Estimates, from a fitted model

Columns: ML-estimated dielectric constant; ML-estimated bulk modulus [gigapascals]; ML-estimated characteristic Debye temperature [K]; ML-estimated heat conductivity [W/(cm K)]; ML-estimated volume per atom V₀ [Å³]
CrTeO4: 11 116 478 0.064 11.66
RbBeF3: 5.1 22.0 266 0.0207 16.19
CsBaF3: 9 36.6 220 0.0155 23.5
Tc3Br10: 5.6 12.4 134 0.0135 28.6
Zr3SnO8: 22 192 527 0.051 11.54
HCaVO4: 9 65 435 0.0337 12.35
Hf2Mn2SiO8: 15 150 454 0.0221 11.96
PbTi0.21Sn0.79O3: 140 106 325 0.0176 13.68